orthorhombic ThS2(011) on cubic SrZrO3(110)
functional: ML-r2SCAN+rVV10 with HSE06 band edges
valence band offset of the film with respect to the substrate: 1.92 eV

Pna21 CdP2(100) on Fd-3m Ge(100), fit 4
functional: ML-r2SCAN+rVV10 with HSE06 band edges
valence band offset of the film with respect to the substrate: -1.07 eV

orthorhombic LaGaO3(001) on cubic BaSnO3(110), coincidence cell 2
functional: ML-r2SCAN+rVV10 with HSE06 band edges
valence band offset of the film with respect to the substrate: 0.35 eV

cubic CaO(100) on cubic SrTe(100)
functional: ML-r2SCAN+rVV10 with HSE06 band edges
valence band offset of the film with respect to the substrate: -1.54 eV

hexagonal MnTe(10-10) on tetragonal BaHBr(001)
functional: ML-r2SCAN+rVV10 with HSE06 band edges
valence band offset of the film with respect to the substrate: 0.95 eV

tetragonal Sr4As2O(001) on tetragonal Rb2CaH4(001)
functional: ML-r2SCAN+rVV10 with HSE06 band edges
valence band offset of the film with respect to the substrate: 2.40 eV

tetragonal CdSnP2(110) on tetragonal CdZnTe2(112) [zincblende (110)]
functional: ML-r2SCAN+rVV10 with HSE06 band edges
valence band offset of the film with respect to the substrate: -0.14 eV

F-43m AlP(110) on C2/c LuNbO4(110)
functional: ML-r2SCAN+rVV10 with HSE06 band edges
valence band offset of the film with respect to the substrate: 2.38 eV

cubic NaBr(100) on cubic PbTe(100)
functional: ML-r2SCAN+rVV10 with HSE06 band edges
valence band offset of the film with respect to the substrate: -2.49 eV

I-4 Cu2ZnSnS4(001) on I4/mmm SrO2(001)
functional: ML-r2SCAN+rVV10 with HSE06 band edges
valence band offset of the film with respect to the substrate: 1.64 eV

rhombohedral AlF3(01-12) on cubic CsBr(110)
functional: ML-r2SCAN+rVV10 with HSE06 band edges
valence band offset of the film with respect to the substrate: -6.16 eV

orthorhombic BiTaO4(110) on monoclinic Ga4GeO8(20-1)
functional: ML-r2SCAN+rVV10 with HSE06 band edges
valence band offset of the film with respect to the substrate: 1.06 eV